Estimates, from a fitted model

For each compound: ML-estimated fundamental band gap [electronvolts]; ML-estimated hardness [HV]; ML-estimated Debye temperature θ_D [kelvin]
In2SiPbSe6, 1.79 190 180
AgBr0.99Cl0.01, 2.62 10 150
EuRbS4Si, 1.77 210 210
GaSb0.9Bi0.1, 0.44 390 260
NbGeSe0.08Te2.92, 0.26 220 200
NaBiS3, 1.46 80 190
BaAs4O11, 4.25 530 380
CuGeS2, 1.86 400 330